TiSi31 (titanium silicide) (I-43m, No. 217) by ML-r2SCAN → κL (avg., isotopically pure, 300 K, r2SCAN-BTE) 34 W/(m K)
Li2CdSiSe2S2(3 1 0) slab (C2, No. 5) by ML-r2SCAN → specific surface energy 0.46 J/m^2
In0.4375Al0.5625As0.25P0.75/Mg0.75Zn0.25Se interface grown on Ge(110) by ML-HSE06+SOC (remark: this method failed a lab check) → band offset VBM(In0.4375Al0.5625As0.25P0.75) − VBM(Zn0.25Mg0.75Se) 1.02 eV
LaBi2O4I (P4/mmm, No. 123), missing Bi atom, in the growth that favours it most by ML-r²SCAN with HSE06 band edges (remark: further charges may be stable) → E_form (EF at midgap) 3.19 eV